Rough figures, taken from calculations and perturbed at random

With approximate HSE06, we obtain for Li substituting for Zn and a vacancy left by a missing Zn atom side by side in crystalline InGaZnO4, with Ga and Zn ordered in rows (remark: the host may rearrange around Li_Zn–v_Zn(0)) a ε(0/-2) referenced to the valence band edge of 1.19 eV.